formula & method & remark & conduction band lineup (Hg$_{0.1875}$Zn$_{0.5625}$Mg$_{0.25}$Se measured from In$_{0.75}$Al$_{0.0625}$Ga$_{0.1875}$As$_{0.6875}$P$_{0.3125}$) [eV] \\
\hline
In0.75Al0.0625Ga0.1875As0.6875P0.3125/Hg0.1875Zn0.5625Mg0.25Se on InP(001) & ML-HSE06 + spin-orbit coupling & this method failed a lab check & 0.22 \\